Machine-learning estimates, not calculations

monoclinic HfO2, first-neighbour pair formed by the Ag_Hf substitutional defect and a single Y atom replacing Hf by estimated HSE06 → binding energy for E_F pinned at the conduction band's bottom -0.48 eV
4H-SiC, interstitial K paired with a K atom at an interstitial site by ML-predicted HSE06 → binding energy in the neutral charge state -0.28 eV